Machine-learning estimates, not calculations

- Fm-3m Co2MnSi(110) on P63/mmc Nb4AlC3(0001): surrogate r2SCAN+rVV10 W_sep 4.54 J m⁻²
- CuAu-type NbIr(100) on tetragonal Zr5Te4(100): surrogate r2SCAN+rVV10 W_sep 2.45 J m⁻²
- Ti(0001)/KCl(001) (rock salt structure) stack: surrogate r2SCAN+rVV10 (remark: this method failed a lab check: a work of adhesion's change between two substrates) W_sep 0.53 J m⁻²
- cubic GeTe(110) on rhombohedral CuAlO2(01-12): surrogate r2SCAN+rVV10 W_sep 0.64 J m⁻²